Machine-learning estimates for real and hypothetical materials:

We ran ML-r2SCAN+U on Cr2Ga3CoO9 in I41md (remark: without LO-TO splitting) and found that its ω_max(Γ) is 761 cm⁻¹. When AlCdGa2As2Se3 in P21/c is calculated with ML-r2SCAN+rVV10 (remark: without LO-TO splitting), the ω_max(Γ) is 392 cm⁻¹. When C4H8Li2O8 in P-1 is calculated with ML-PBEsol+U (remark: without LO-TO splitting), the ω_max(Γ) is 3453 cm⁻¹. When Si10Bi2C3O17 in P21 is calculated with ML-DFT (r2SCAN) (remark: without LO-TO splitting), the ω_max(Γ) is 1302 cm⁻¹. When Bi6BeSe10 in R-3m is calculated with ML-r2SCAN+rVV10 (remark: without LO-TO splitting), the ω_max(Γ) is 411 cm⁻¹. When BaCu2O3 in I41/amd is calculated with ML-DFT (r2SCAN) (remark: without LO-TO splitting), the ω_max(Γ) is 598 cm⁻¹. When Ac2Ti3AsSe7 in P2/m is calculated with ML-r2SCAN+rVV10 (remark: without LO-TO splitting), the ω_max(Γ) is 294 cm⁻¹. When LaCoSiBiF13 in R-3 is calculated with ML-DFT (r2SCAN) (remark: without LO-TO splitting), the ω_max(Γ) is 703 cm⁻¹. When Si3Ge3Te10OsS in Pbca is calculated with ML-r2SCAN+rVV10 (remark: without LO-TO splitting), the ω_max(Γ) is 539 cm⁻¹. When CoGeTe3 in R-3 is calculated with ML-r2SCAN+rVV10 (remark: without LO-TO splitting), the ω_max(Γ) is 293 cm⁻¹. When ScSb3O9 in P21/m is calculated with ML-DFT (r2SCAN) (remark: without LO-TO splitting), the ω_max(Γ) is 832 cm⁻¹. When HfTiSe4 in P21212 is calculated with ML-r2SCANh (remark: without LO-TO splitting), the ω_max(Γ) is 285 cm⁻¹.